The numbers that follow are not calculations or measurements: all are machine-learned estimates of what the specified method would give. Some random noise has been added.

In the case of a pair of adjacent defects in SiGe comprising Ta on the Si sublattice and substitutional H on the Ge site, the pair binding strength (energy by which the neutral pair lies below its separate neutral constituents) from ML-HSE06 is about 3.2 eV.
The ML-HSE06 value of the defect-pair binding energy for the Nb_i defect paired with a single La atom replacing Si at nearest-neighbour distance in SiGe, ordered as zinc blende (the real alloy is random) (remark: all defects neutral) is 2.4 eV.
Within the ML-HSE06 approximation, the incremental interstitial binding energy for the complex formed when interstitial Co joins the vacancy-dopant cluster PV in silicon (remark: all defects neutral) takes the value 4.29 eV.
According to ML-HSE06, the stepwise interstitial binding energy for the GaV complex in germanium after capturing an interstitial B atom (remark: all defects neutral) equals 5.4 eV.
For the pair dissociation energy (energy needed to split the neutral pair into isolated neutral defects) of S occupying one C site and a single Nb interstitial side by side in SiC (P63mc), ML-HSE06 yields 0.64 eV.
For reference, the ML-r2SCAN interfacial segregation energy for the amorphous HfSiO4/Si(001) interface with one Mg atom in place of a host Si atom (remark: an idealized interface; a learned potential made the glass) is -0.5 eV.
